Surrogate-model predictions

Im-3m W (110) on top of F-43m CuBr (110) by ML-predicted r2SCAN+rVV10 (remark: this method failed a lab check: work of separation) -> interface separation energy 1.85 J/m2
P6<sub>3</sub>/mmc Ta<sub>2</sub>GaC (0001) on top of Pm-3n V<sub>3</sub>Si (111) by ML-predicted r2SCAN+rVV10 -> interface separation energy 4.6 J/m2
Pt (001) deposited on rutile-structured GeO<sub>2</sub> (101) by ML-predicted r2SCAN+rVV10 (remark: this method failed a lab check: a work of adhesion's change between two substrates) -> work of interfacial separation per unit area 1.68 J/m2
Pm-3m YB<sub>6</sub> (111) on top of Pna2<sub>1</sub> MgGeN<sub>2</sub> (010) by ML-predicted r2SCAN+rVV10 (remark: this method failed a lab check: work of separation) -> interface separation energy 2.12 J/m2
Fdd2 Y<sub>3</sub>Ge<sub>5</sub> (011) on top of Pnnm CrB<sub>4</sub> (101) by ML-predicted r2SCAN+rVV10 -> interface separation energy 2.26 J/m2
Pb (001) deposited on ZrO2-terminated BaZrO<sub>3</sub> (001) by ML-predicted r2SCAN+rVV10 (remark: this method failed a lab check: a work of adhesion's change between two substrates) -> work of interfacial separation per unit area 0.53 J/m2
P6<sub>3</sub>/mmc Ti<sub>3</sub>AlC<sub>2</sub> (0001) on top of I4/mmm La<sub>2</sub>BiO<sub>2</sub> (103) by ML-predicted r2SCAN+rVV10 -> interface separation energy 2.48 J/m2
Pnma IrSi(010) on I-42m Cu2ZnGeSe4(101) by ML-predicted r2SCAN+rVV10 (remark: this method failed a lab check: work of separation) -> interface separation energy 1.88 J/m2
Ir (001) deposited on SrVO<sub>3</sub> (110) by ML-predicted r2SCAN+rVV10 (remark: this method has passed no lab check, and failed one on pairs that react) -> work of interfacial separation per unit area 1.79 J/m2
Fd-3m LaRh2(111) on Fm-3m Co2FeAl(111) by ML-predicted r2SCAN+rVV10 -> interface separation energy 3.19 J/m2
Fm-3m PbSe(100) on I4/mcm RbN3(101) by ML-predicted r2SCAN+rVV10 -> interface separation energy 0.24 J/m2
Cmmm Ta<sub>5</sub>B<sub>6</sub> (010) on top of Pm-3m Ni<sub>3</sub>Si (110) by ML-predicted r2SCAN+rVV10 -> interface separation energy 5.75 J/m2
P-6m2 LiPd(0001) on P63/mmc MoSe2(0001) by ML-predicted r2SCAN+rVV10 (remark: this method failed a lab check: work of separation) -> interface separation energy 1.4 J/m2
P6<sub>3</sub>/mcm Zr<sub>5</sub>Si<sub>3</sub> (10-11) on top of Im-3m Nb (110) by ML-predicted r2SCAN+rVV10 -> interface separation energy 3.69 J/m2
P6<sub>3</sub>/mmc Ti<sub>2</sub>AlC (0001) on top of P6/mmm NbB<sub>2</sub> (10-11) by ML-predicted r2SCAN+rVV10 -> interface separation energy 4.47 J/m2
Pm-3m Ni<sub>3</sub>Si (100) on top of Pnma BaH<sub>2</sub> (001) by ML-predicted r2SCAN+rVV10 (remark: this method failed a lab check: work of separation) -> interface separation energy 2 J/m2
P-6m2 InSe (0001) on top of I-42d CuBS<sub>2</sub> (110) by ML-predicted r2SCAN+rVV10 -> interface separation energy 0.25 J/m2
I4/mmm Sr<sub>2</sub>TiO<sub>4</sub> (110) on top of F-43m LiZnP (110) by ML-predicted r2SCAN+rVV10 -> interface separation energy 0.76 J/m2
Fm-3m TaN (100) on top of Pm-3m Sr<sub>3</sub>SnO (100) by ML-predicted r2SCAN+rVV10 -> interface separation energy 1.61 J/m2
I-42m Cu<sub>2</sub>CdSiTe<sub>4</sub> (110) on top of F-43m CdS (110) by ML-predicted r2SCAN+rVV10 -> interface separation energy 0.73 J/m2
Fm-3m ScAs (100) on top of Pnnm CrB<sub>4</sub> (100) by ML-predicted r2SCAN+rVV10 -> interface separation energy 3.07 J/m2
Pm-3m Cu3Au(110) on Ama2 Sr2GeSe4(010) by ML-predicted r2SCAN+rVV10 (remark: this method failed a lab check: work of separation) -> interface separation energy 1.03 J/m2
Fm-3m HgPo (100) on top of P4<sub>2</sub>/mnm NiF<sub>2</sub> (100) by ML-predicted r2SCAN+rVV10 (remark: this method failed a lab check: work of separation) -> interface separation energy 0.5 J/m2
F-43m ScAuSn(110) on F-43m CdTe(110) by ML-predicted r2SCAN+rVV10 -> interface separation energy 1.46 J/m2